However they are worded, all statements below give machine-learned estimates of the named method's results, not calculations or measurements. Some random noise has been added.

Within ML-predicted DFT (r2SCAN), the interface segregation energy (referenced to the dopant inside the semiconductor, negative if the best interface site attracts it) for Al at a site normally held by Ge at the plane of contact between RhSi and Ge(110) (remark: an idealized interface) comes to -1.4 eV.
Turning to Ga substituting for Si placed at the TaNi2-on-Si(111) interface (remark: an idealized interface), the ML-predicted DFT (r2SCAN) segregation energy (energy change on moving the dopant from inside the semiconductor to its most stable interface site) amounts to -0.7 eV.
Entry for CaGe on Ge(110) with an extra Au atom between lattice sites at the interface (remark: an idealized interface): ML-predicted DFT (r2SCAN) segregation energy (dopant energy at the best interface site minus that inside the semiconductor) = -1.7 eV.
Note on the Fe interstitial at the junction of ZrSi2 and Ge(110) (remark: an idealized interface): interface segregation energy (referenced to the dopant inside the semiconductor, negative if the best interface site attracts it) with ML-predicted DFT (r2SCAN) is -3.9 eV.
In ML-predicted DFT (r2SCAN), the segregation energy (minimum dopant energy over interface sites minus its energy within the semiconductor) associated with an interstitial C atom at the plane of contact between Sc5Pb3 and Ge(100) (remark: an idealized interface) is about -3.4 eV.
Note that the ML-predicted DFT (r2SCAN) solute segregation energy (energy with the dopant at its preferred interface site less that with it in the semiconductor) for Mo at an interstitial site at the interface between IrSi (MnP type) and SiGe(110) (remark: an idealized interface) is -0.7 eV.
If ML-predicted DFT (r2SCAN) is used for amorphous Al2O3 on Si3Ge(001) with Al on the Si sublattice at the interface (remark: an idealized interface; a learned potential made the glass), the resulting segregation energy (final minus initial energy as the dopant leaves the semiconductor interior for the best interface site) is -1.3 eV.
The ML-predicted DFT (r2SCAN) data give the interface segregation energy (referenced to the dopant inside the semiconductor, negative if the best interface site attracts it) for an interstitial S atom placed at the amorphous ScTaO4-on-SiGe(100) interface (remark: an idealized interface; a learned potential made the glass) as about -1.7 eV.
Based on ML-predicted DFT (r2SCAN), the interface segregation energy for an extra Co atom between lattice sites at the buried interface of Sr-covered Ge(100) (remark: an idealized interface) is estimated at about -1.4 eV.
As for the S_i defect placed at the amorphous HfO2-on-Si(100) interface (remark: an idealized interface; a learned potential made the glass), the interface segregation energy (lowest-energy interface site minus semiconductor bulk site) with ML-predicted DFT (r2SCAN) comes out at -1.66 eV.
With the ML-predicted DFT (r2SCAN) functional, the dopant segregation energy (positive if the dopant prefers the semiconductor interior to every interface site) for the Ca5Ge3/Si(110) heterointerface hosting the Mo interstitial (remark: an idealized interface) works out to about -2.22 eV.
Property: best-site segregation energy; system: S on a host lattice site at the junction of Be and SiGe(100) (remark: an idealized interface); ML-predicted DFT (r2SCAN) value: about -2.09 eV.
Evaluating the segregation energy (energy change on moving the dopant from inside the semiconductor to its most stable interface site) for the Rh2Sn/Si(111) heterointerface hosting the Li_i defect (remark: an idealized interface) with ML-predicted DFT (r2SCAN) gives about -0.99 eV.
The short answer is that the ML-predicted DFT (r2SCAN) dopant segregation energy (best interface site relative to the semiconductor interior, negative if the interface is preferred) for the B-on-Si substitution placed at the NbCr2 (relaxed from COD 1524739)-on-Si(100) interface (remark: an idealized interface) is -1.0 eV.
ML-predicted DFT (r2SCAN) predicts the segregation energy per dopant atom for the Ir/Si(100) heterointerface hosting Ge occupying one Si site (remark: an idealized interface) to be 0.0 eV.
The ML-predicted DFT (r2SCAN) data give the segregation energy (minimum dopant energy over interface sites minus its energy within the semiconductor) for a single Be atom replacing Ge at the boundary between Ge(111) and a film of CuSe2 (remark: an idealized interface) as -0.5 eV.
